Estimates from a network trained on simulations (not simulated directly):

[ML-RPBE] K₃CuSn₇ (No. 38), (001) facet: H adsorption energy (RPBE) = 0.2 eV
[ML-RPBE] Ba₂CuUO₆ (No. 225), (110) facet: RPBE-calculated adsorption energy E_ads for COOH = -0.4 eV